Y<sub>3</sub>Sc<sub>4</sub>Si<sub>4</sub> (space group #71), (100) surface | ML-r²SCAN | E<sub>surf</sub>: 1.32 J/m^2
SiSbAs (space group #55), temperature: 300 | ML-r²SCAN | average LTC at room temperature excluding isotope scattering, from r2SCAN Boltzmann transport calculations: 10.6 W m-1 K-1
film of GeS(100) on TiO<sub>2</sub>(110) (P4<sub>2</sub>/mnm) | ML-r²SCAN+rVV10 with HSE06 band edges | VBO (film − the substrate): 2.64 eV
Cd<sub>0.5</sub>Zn<sub>0.5</sub>Te–Mg<sub>0.3125</sub>Zn<sub>0.6875</sub>Te heterointerface on InP(001) | ML-HSE06 + SOC (remark: this method failed a lab check) | VBO (first layer − the second layer): 0.30 eV
In<sub>4</sub>Cu<sub>2</sub>Ag<sub>2</sub>Se<sub>3</sub>S<sub>3</sub>O<sub>2</sub> (space group #24) | ML-r²SCAN (remark: without LO-TO splitting) | ω<sub>max</sub>(Γ): 470 1/cm
monoclinic Rb2AgTlCl6 (space group P2_1/c, No. 14) | ML-r²SCAN+rVV10 | electron effective mass: 0.41 m_e
Rb<sub>6</sub>CuI<sub>3</sub>H<sub>2</sub> (space group #12) | ML-r²SCAN+rVV10 | electron effective mass: 0.78 m_e
Co<sub>3</sub>Ge<sub>2</sub> (space group #164), (11-20) surface | ML-LDA | work function φ: 5.08 eV
Bi<sub>0.5</sub>Y<sub>0.5</sub>ScO<sub>3</sub>–YLu<sub>0.25</sub>In<sub>0.75</sub>O<sub>3</sub> heterointerface on Ca<sub>0.5</sub>Pb<sub>0.5</sub>HfO<sub>3</sub>(001) | an ML model of a dielectric-dependent hybrid + SOC (remark: this method failed a lab check) | VBO (first layer − the second layer): 0.64 eV
amorphous Al–Si–Y–O (24.9 at.% Al, 8.8 at.% Si, 4.6 at.% Y and 61.8 at.% O) | ML-r²SCAN (remark: a learned potential made the glass) | estimated E<sub>g</sub> (with band tails): 4.39 eV
Au(110)/arsenene monolayer contact | ML-r²SCAN+rVV10 with HSE06 band edges (remark: this method failed a lab check) | electron barrier height: 0.65 eV
Zn2SiAg2Se5 (space group P21/c) | ML-r²SCAN and r²SCAN+rVV10 | static k value: 9.9